Learned estimates of DFT results (not first-principles results):

formula, space group, system, method, result
Y5BSe4, P-6m2, -, ML-r²SCAN, interband ε2 (0.5 eV) 18.5
Er2PoO2(PO4)2, P-1, -, ML-r²SCAN, mean sound speed 3.11 km/s
intermetallic MnNi3Al4, P4/mmm, -, ML-r²SCAN, largest spin moment within a sphere 3.16 μB
intermetallic Nb3Hf8Zn, R3m, -, ML-r²SCAN, hydrostatic bulk modulus 116 GPa
ZnCo10O16 (zinc cobalt oxide), R3m, 300 K, ML-r²SCAN, median lifetime (heat carriers) 42 ps
CaZr12B2Pb, Cccm, -, ML-r²SCAN, Debye temperature 308 K
MgCd2Se3, Cmc21, -, ML-r²SCAN, Debye temperature of the mean phonon frequency 278 K
C14B10FN3O4, P-1, -, ML-r2SCAN+rVV10, density 1.99 g/cm³